Values estimated by a neural network for possibly hypothetical materials (not first-principles results).

[ML-r2SCAN+rVV10 with HSE06 band edges] rhombohedral Bi4Se3(0001)/B1 CdO(100) interface (remark: this method failed a lab check): electron Schottky barrier = -0.28 eV
[ML-r2SCAN+rVV10 with HSE06 band edges] P63/mmc Re(0001) on P-3m1 SrZn2P2(0001), fit 2 (remark: this method failed a lab check): electron Schottky barrier = 0.44 eV